A machine-learned model estimated all of the following values to approximate the stated functional; they are not calculations or measurements. Some random noise has been added.

In the ML-estimated HSE06 description of a single Br atom replacing Se and an added Mo atom on top of the layer side by side in monolayer MoSe2, the pair binding energy (neutral charge states, negative if unbound) is 2.2 eV.
The predicted pair binding strength (energy by which the neutral pair lies below its separate neutral constituents) for a pair of adjacent defects in wurtzite BeO comprising substitutional Sb on the O site and O at an interstitial site, using ML-estimated HSE06, is 4.1 eV.
The pair binding strength (energy by which the neutral pair lies below its separate neutral constituents) that ML-estimated HSE06 assigns to an extra H atom between lattice sites directly beside Sn substituting for Al in wurtzite AlN is 1.17 eV.
The ML-estimated HSE06 functional places the complex binding energy (sum of the two neutral formation energies minus that of the neutral pair) for a complex of Na on the Si sublattice and Fe occupying one Si site at nearest-neighbour separation in SiC (F-43m) at 0.8 eV.
